Neural-network predictions for materials that may not exist (not first-principles results)

We ran ML-r2SCAN+rVV10 on WSi-terminated W5Si3 (110) with a Ca (001) overlayer (remark: this method failed a lab check) and found that its work of separation (WoS) is 2.3 J m-2.
We ran ML-HSE06 with spin–orbit coupling on the CdSSe (18.75% Se)/AlAs heterojunction, coherently strained to (001)-oriented InP (remark: this method failed a lab check) and found that its conduction band step from CdS0.8125Se0.1875 to AlAs is 0.8 eV.
When the point defect V_Al in monoclinic Al4SnS7 (Pc) (Δμ at the growth limit of lowest defect ΔH_f) is calculated with ML-r2SCAN+rVV10 with HSE06 band edges (remark: further charges may be stable), the defect formation energy at mid-gap is 1.7 eV.
We ran ML-r2SCAN+rVV10 on tetragonal V8ZnCd3Te4As12 (P-42_1m) and found that its predicted band-gap energy is 0.0 eV.
When tetragonal MgInSn2(112) surface (P4/mmm) is calculated with ML-RPBE, the electron work function is 3.8 eV.
When monoclinic SrI2·2H2O (C2/c) is calculated with ML-r2SCAN+U, the conduction-band effective mass is 0.3 m₀.
When Ba2GdUO6 (P-3m1) is calculated with ML-r2SCAN+U, the predicted band-gap energy is 2.2 eV.
We ran ML-r2SCAN on a dilute Cu solute in Cr (Im-3m) and found that its solution energy relative to the elemental solute is 0.9 eV.
When a neutral P vacancy in Cd6Ga2PoP6Se20 (P-1) (P-rich) is calculated with ML-r2SCAN+rVV10, the E_form is 1.6 eV.
We ran ML-r2SCAN+rVV10 on triclinic C44H28LiN4 (P-1) and found that its hole effective mass is 5 m₀.
We ran ML-r2SCAN+rVV10 with HSE06 band edges on Pb (110)/CaCN2 (01-12) (remark: this method failed a lab check) and found that its n-type barrier height is 2.6 eV.
When melt-quenched amorphous Sb41Se36As23 is calculated with ML-r2SCAN+rVV10 (remark: a learned potential made the glass), the energy of formation ΔE_f is 0.0 eV atom⁻¹.
When trigonal VGaRe3Sn (P312) is calculated with ML-r2SCAN, the B_0 is 236 GPa.
We ran ML-HSE06 with spin–orbit coupling on the GaAs/In0.4375Al0.5Ga0.0625P heterojunction, coherently strained to (001)-oriented InP (remark: this method failed a lab check) and found that its valence band step from In0.4375Al0.5Ga0.0625P to GaAs is 0.7 eV.
When a-Co44Ni31P25 is calculated with ML-r2SCAN (remark: a learned potential made the glass), the density ρ is 7.9 g/cc.
We ran ML-r2SCAN on hexagonal Na2Ga3SbO8(11-23) surface (P6_3mc) and found that its ionization potential is 5.6 eV.